ML-r²SCAN+rVV10 gives glassy SiYPON (25.3 at.% Si, 7 at.% Y, 6.6 at.% P, 27.5 at.% O and 33.6 at.% N) (remark: a learned potential made the glass) a formation energy relative to the pure elements of -1.96 eV per atom.